Compound; Space group; System; Method; Result
C7H10Al3FNO12Se3; P-1, #2; -; ML-r2SCAN+rVV10 shifted to the HSE06 gap; Abbe coefficient 31.0
Bi (0001)/Li3PO4 (010) (lithiophosphate type); -; -; ML-r2SCAN+rVV10; interfacial separation 3.11 Å
SnGe3O4; Pmmm; -; ML-r2SCAN+rVV10; elastic constant C33 87 GPa
Pd8Au2As; P4/mmm; -; ML-r2SCAN; reflectance trough wavelength 475 nm
La2Ga8NiAg4Ge2; Immm; -; ML-r2SCAN; mean atomic volume 19.1 Å³ per atom
Ag6ZnO4; P63mc, #186; temperature: 300 K; ML-r2SCAN+U; median mean free path (MFP) of heat-conducting phonons 4.5 nm
Pd3Au2Ag2; I-4m2, #119; -; ML-r2SCAN; visible light transmission (VLT) through a 10 nm film 29.1 %
Ti6RuAl2; P-62m, #189; -; ML-r2SCAN; cohesive energy per atom 4.96 eV atom⁻¹